These calculated values have been blurred a little, so none is exact

cubic BN, Be on B's site next to a vacancy of B by approximate HSE06 (remark: Be_B–v_B(-3) may not be converged; Be_B–v_B can rearrange into a lower defect) => ε(-2/-3) − E_V 3.38 eV
α-Al2O3, Ga_Al-Cu_i pair by approximate HSE06 => E(+3/+2) − E_VBM 1.06 eV
wurtzite AlN (P63mc), interstitial N atom adjacent to B at a site normally held by Al by approximate HSE06 => thermodynamic +1/0 level above the valence band 1.1 eV
monoclinic HfO2 (P21/c), complex of the Ca_Hf substitutional defect and one C atom in place of a host O atom at nearest-neighbour separation by approximate HSE06 => E(-1/-3) − E_VBM 4.24 eV
monoclinic ZrO2 (P21/c), single Ca atom replacing Zr and one Nb atom in place of a host Zr atom side by side by approximate HSE06 => (-1/-2) level measured from the valence band maximum 4.39 eV